Properties predicted by machine learning for known or invented materials (not simulated directly)

| crystal | space group | system | method | remark | result |
|---|---|---|---|---|---|
| In₀.₄₃₇₅Ga₀.₅₆₂₅As₀.₁₈₇₅P₀.₈₁₂₅/In₀.₂₅Al₀.₇₅As₀.₇₅P₀.₂₅, (001) orientation, at the in-plane lattice constant of GaAs | - | - | ML-HSE06 + spin-orbit coupling | this method failed a lab check | hole barrier from the first layer into the second 0.09 eV |
| Er3Si5 on AlGaN2(000-1) | - | - | ML-r²SCAN with HSE06 band edges | this method failed a lab check; 4f levels left out | electron barrier 1.17 eV |
| Cs5Cr3O12Au | P21 | - | ML-r²SCAN+U | without LO-TO splitting | highest zone-center phonon frequency 997 cm⁻¹ |
| tungsten nickel carbide W₂Ni₂C₃ | P6₃/mmc | (0001) slab | ML-r2SCAN | - | surface energy 2.23 J/m² |
| Ni2VO4 | Cmmm | - | ML-r²SCAN+U+rVV10 | - | predicted band gap 1.27 eV |
| zirconium tin oxide ZrSnO₄ | P2/c | O vacancy | ML-HSE06 | further charges may be stable | transition level above valence band (+1/0) 2.97 eV |
| Bi2O2Se | C2/c | interstitial Li | ML-DD-RSH-CAM | further charges may be stable | transition level above valence band (+1/0) 1.72 eV |
| Pt(110) [Fm-3m]/Ag₂BaS₂(10-11) [P-3m1] stack, lattice match 3 | - | - | ML-r²SCAN+rVV10 with HSE06 band edges | this method failed a lab check | electron barrier 0.50 eV |
| C₃SbZr₄(10-13) slab | P6₃/mmc | - | ML-r2SCAN | - | surface energy 1.86 J/m² |
| intermetallic ScRuSn | P-62m | - | ML-r²SCAN, from the Fermi surface | - | mean plasma frequency 2.44 eV |
| CuMnAs(001) [P4/nmm]/K₂S₃(010) [Cmc2₁] stack, lattice match 3 | - | - | ML-r²SCAN+rVV10 with HSE06 band edges | this method failed a lab check | electron barrier 0.62 eV |
| a-Si₀.₀₅Sb₀.₁₂Te₀.₅₆S₀.₂₇ | - | - | ML-r²SCAN+D3 | a learned potential made the glass | formation energy -0.07 eV/atom |
| Co₀.₆₃Ta₀.₀₈B₀.₂₉ metallic glass | - | - | ML-r2SCAN | a learned potential made the glass | formation energy -0.06 eV/atom |
| Ag(001)/rock salt-structured TaC(110) interface | - | - | ML-r²SCAN+rVV10 | this method failed a lab check | work of separation 2.54 J/m² |
| CoFeO₇P₂ | P2₁/c | - | ML-r²SCAN+U | without LO-TO splitting | highest zone-center phonon frequency 1187 cm⁻¹ |
| B₂Ca₂Ge | Fdd2 | - | ML-r2SCAN | - | plasma frequency 1.96 eV |
| Ag (silver) | - | dilute solid solution of gallium | ML-r2SCAN | - | heat of solution from its element -0.03 eV |
| Cu₃Sn(100) [Pmmn] deposited on TaN(100) [Fm-3m] | - | - | ML-r²SCAN+rVV10 | this method failed a lab check | work of separation 1.80 J/m² |
| a-Si₀.₅₄B₀.₂₃P₀.₁₄Zn₀.₀₉O₁.₈₆₅ | - | - | ML-r²SCAN+rVV10 | a learned potential made the glass | Young's modulus 49.7 GPa |
| Ta(110)/fluorite-structured SrF₂(111) interface | - | - | ML-r²SCAN+rVV10 | this method failed a lab check | work of separation 0.61 J/m² |
| holmium lanthanum iridium silicide Ho₂LaIr₂Si₃ | Cmcm | - | ML-r2SCAN | - | shear modulus 61 GPa |
| Mg₆Sb₂Te₃ | C2/m | neutral Te vacancy, Te-rich | ML-r²SCAN+rVV10 | - | formation energy 3.64 eV |
| intermetallic Hf₅₄Sn₁₇(112) slab | Immm | - | ML-r2SCAN | - | surface energy 1.80 J/m² |
| ordered ZnTe₀.₅Se₀.₅ | P2₁/c | - | ML-r²SCAN and r²SCAN+rVV10 | - | electronic permittivity 7.24 |